Estimates, from a fitted model

Columns: ML-estimated characteristic Debye temperature [kelvin]; ML-estimated enthalpy of formation from the elements [eV/atom]; ML-estimated elastic modulus E [gigapascals]; ML-estimated bulk modulus B [GPa]
Ba2Os0.3Re0.7O5 281 -2.6 90 84
In$_{2}$CoSe$_{4}$ 194 -0.56 45 36.7
Ba$_{2}$Y$_{0.92}$Gd$_{0.08}$Cu$_{4}$O$_{8}$ 346 -2.0 120 111
Ga$_{3}$GeF$_{13}$ 385 -2.8 76 35.1
BiSO 209 -0.9 77 76
Ca$_{6}$Cu$_{16}$S$_{7}$ 314 -0.79 100 79
ErRhTe 253 -1.2 130 118
Sc$_{3}$Co (Pnma) 296 -0.26 66 70
Ga$_{2}$Rh 356 -0.57 170 144
Hf$_{3}$Ag$_{8}$ 241 -0.09 120 118
FeSiIr 359 -0.47 240 226
Ca$_{3}$Mg$_{2}$Cu$_{13}$ (R$\bar{3}$m) 321 -0.12 100 82
YbPt2Pb 165 -0.76 100 122
Ga$_{8}$Cu$_{5}$ 333 -0.13 110 96
BaFe$_{4}$Cu$_{3}$O$_{12}$ 522 -1.5 210 182
Ta$_{3}$Ir 330 -0.47 330 274
Pb$_{4}$SMn$_{3}$O$_{12}$ 266 -1.7 73 67
LaZnGaO 309 -1.7 110 85
PCl 170 -0.51 14 9.0
Ho$_{7}$P$_{12}$Pd$_{17}$ 258 -1.0 120 142
Sr2BiIrO6 316 -2.0 120 144
ScSiRh 429 -1.1 210 156
EuNi$_{2}$Pb$_{2}$ 161 -0.33 61 64
Pr$_{3}$ScSb$_{5}$ 236 -1.2 90 67